A fitted model's guesses for known or invented materials.

1. MgTi5N6 (space group C2/m): ML-r2SCAN meta-GGA interband ε2 (2 eV) 2.70
2. Sr₂Th₃Zr₃Zn₄Ga₁₀ (space group No. 123): ML-r2SCAN meta-GGA interband ε2 (2 eV) 26.4
3. Pt₃Zn₇ (space group No. 12): ML-r2SCAN meta-GGA interband ε2 (2 eV) 10.0
4. Ti₅MoPt₄ (space group No. 123): ML-r2SCAN meta-GGA interband ε2 (2 eV) 21.5